Values estimated by a neural network (not simulated directly):

With ML-r2SCAN+rVV10, we obtain for CaSi2S2O6F6 (R-3) a m_h of 11 m_0. Calculations on PtZn2Se4 (I-4) with an ML model of a calculation of effective masses (r2SCAN on HSE06's structure, without spin-orbit coupling) yield a mean hole effective mass m_h* of 0.9 m_0. Calculations on PbBiAl2O5F (P42/m) with ML-DFT-r2SCAN yield a m_h of 1.6 m_0. With ML-DFT-r2SCAN, we obtain for Zn5P3O12Cl (P6_3/m) a m_h of 2.8 m_0. With ML-r2SCAN+U+rVV10, we obtain for InO2Cl (Immm) a m_h of 1.9 m_0. Calculations on SnAgF6 (P-1) with ML-r2SCAN+rVV10 yield a m_h of 11 m_0. With ML-r2SCAN+rVV10, we obtain for Tl3Zr4NaK4Cl24 (P2_1/c) a m_h of 7 m_0. With ML-HSE06 with spin-orbit coupling where it matters, averaged at 300 K, we obtain for In2BrI (Pmc2_1) a ⟨m_h*⟩ (HSE06) of 0.4 m_0. With ML-r2SCAN+U+rVV10, we obtain for NiF2·4H2O (P2_1/c) a m_h of 13 m_0. Calculations on ZrBa2Se4 (P4_2/ncm) with ML-r2SCAN+rVV10 yield a m_h of 1.1 m_0. Calculations on Cs2TiSeS2 (Cmcm) with ML-r2SCAN+rVV10 yield a m_h of 0.9 m_0. Calculations on Sr4AsPCl2 (P2/m) with ML-r2SCAN+rVV10, without spin-orbit coupling, averaged at 300 K, over all directions yield a mean hole effective mass m_h* of 1.7 m_0. With ML-r2SCAN+rVV10, we obtain for C2H5Cu2N5O5Zn (P2_1/c) a m_h of 8 m_0. With ML-r2SCAN+rVV10, we obtain for Cs2LuPuSe4 (P2/m) a m_h of 1.0 m_0. Calculations on Mo5O14Cl2 (Cm) with ML-DFT-r2SCAN yield a m_h of 3 m_0. Calculations on RbH2SI (Pmma) with ML-r2SCAN+rVV10 yield a m_h of 1.6 m_0. Calculations on NaPH2S4 (P21) with ML-DFT-r2SCAN yield a m_h of 2.6 m_0. With ML-r2SCAN+rVV10, we obtain for SnSc3ZrLuK2Te10 (P-1) a m_h of 0.5 m_0. Calculations on ThZnN2 (R-3m) with ML-r2SCAN+rVV10 yield a m_h of 0.9 m_0. With ML-DFT-r2SCAN, we obtain for La2CdZrO6 (R-3) a m_h of 1.3 m_0. With ML-DFT-r2SCAN, we obtain for CaCd3S4 (Pmn21) a m_h of 1.8 m_0. Calculations on Cd4Na3RbSe6 (P1) with ML-r2SCAN+rVV10 yield a m_h of 1.1 m_0. With ML-r2SCAN+rVV10, we obtain for C14H16N4O3 (P-1) a m_h of 10 m_0. With ML-r2SCAN+rVV10, we obtain for AlLiRb2Cl6 (Cmcm) a m_h of 2.3 m_0. Calculations on LaAcTe2SO3 (P2_1/m) with ML-r2SCAN+rVV10 yield a m_h of 0.6 m_0. Calculations on Ta2La3O2N5 (I4/mmm) with ML-DFT-r2SCAN yield a m_h of 0.8 m_0. With ML-DFT-r2SCAN, we obtain for Sr(OH)Cl (strontium chloride hydroxide) (P6_3mc) a m_h of 5 m_0. Calculations on AlInNa2S4 (I-4) with ML-DFT-r2SCAN yield a m_h of 1.6 m_0. With ML-DFT-r2SCAN, we obtain for Al2ZnNaN3 (P2_1/c) a m_h of 1.8 m_0. Calculations on KGaS2 (potassium gallium disulfide) (R-3m) with ML-DFT-r2SCAN yield a m_h of 1.0 m_0. Calculations on Sn2Pb3Cs8S4 (P1) with ML-r2SCAN+rVV10 yield a m_h of 2.3 m_0. Calculations on Sn4SeS7O24F8 (C2/c) with ML-r2SCAN+rVV10 yield a m_h of 8 m_0.